Surrogate-model predictions

C2/m Ni3Sn4(001) on P-6m2 NbN(10-12) / ML-r2SCAN+rVV10 / work of separation 3.47 J/m²
Zr(0001)/MoN(0001) stack / ML-r2SCAN+rVV10 (remark: this method has passed no lab check, and failed one on pairs that react) / work of separation 5.24 J/m²
Fm-3m Cu(100) on P21/m MoTe2(001) / ML-r2SCAN+rVV10 / work of separation 1.25 J/m²
LaN(100) on top of rhombohedral LaAlO3(01-12) / ML-r2SCAN+rVV10 / work of separation 1.33 J/m²
hexagonal Co(10-10) on top of Na(100) / ML-r2SCAN+rVV10 / work of separation 1.51 J/m²
Pd(111)/CaMoO4(112) stack / ML-r2SCAN+rVV10 (remark: this method failed a lab check: a work of adhesion's change between two substrates) / work of separation 0.81 J/m²
Fd-3m SrPd2(111) on Fm-3m HgF2(100) / ML-r2SCAN+rVV10 (remark: this method failed a lab check: work of separation) / work of separation 2.97 J/m²
Pm-3m LaSn3(110) on P63/mmc PtSb(10-11) / ML-r2SCAN+rVV10 / work of separation 2.07 J/m²
Pnma LaGaO3(001) on P-4m2 AlInP2(112) [zincblende (110)] / ML-r2SCAN+rVV10 / work of separation 1.8 J/m²
VH2(111) on top of Li(100) / ML-r2SCAN+rVV10 / work of separation 1.31 J/m²
SrSn(010) on top of Cu2O(111) / ML-r2SCAN+rVV10 (remark: this method failed a lab check: work of separation) / work of separation 1.53 J/m²
PtSn2(111) on top of TiN(100) / ML-r2SCAN+rVV10 / work of separation 0.91 J/m²
I-42d MgSiAs2(110) on I-42d MgGeP2(110) / ML-r2SCAN+rVV10 / work of separation 1.69 J/m²
KH(100) on top of Ge(111) / ML-r2SCAN+rVV10 / work of separation 0.91 J/m²
Bi4O7(010) on top of YSF(0001) / ML-r2SCAN+rVV10 / work of separation 1.58 J/m²
Na(110)/PtCoO2(11−20) stack / ML-r2SCAN+rVV10 (remark: this method has passed no lab check, and failed one on pairs that react) / work of separation 1.6 J/m²
Ni(001)/MgTiO3(0001) stack / ML-r2SCAN+rVV10 (remark: this method failed a lab check: a work of adhesion's change between two substrates) / work of separation 0.98 J/m²
CaAg(111) on top of Pt(111) / ML-r2SCAN+rVV10 / work of separation 3.34 J/m²
C2/m TaAs2(10-1) on Cmcm Hf3AlN(010) / ML-r2SCAN+rVV10 / work of separation 3.89 J/m²
I4/mcm Nb5Si3(101) on C2/c SnNb2O6(100) / ML-r2SCAN+rVV10 (remark: this method failed a lab check: work of separation) / work of separation 2.33 J/m²
R-3m CuAlO2(01-12) on Pnma CaSnO3(010) / ML-r2SCAN+rVV10 / work of separation 1.52 J/m²
P63/mcm Hf5Si3(10-10) on R-3c LaAlO3(11-20) / ML-r2SCAN+rVV10 (remark: this method failed a lab check: work of separation) / work of separation 2.47 J/m²
TaNi3(010) on top of rhombohedral InSe(0001) / ML-r2SCAN+rVV10 (remark: this method failed a lab check: work of separation) / work of separation 1.59 J/m²
BaSiF6(10-10) on top of SrZrN2(10-14) / ML-r2SCAN+rVV10 / work of separation 0.51 J/m²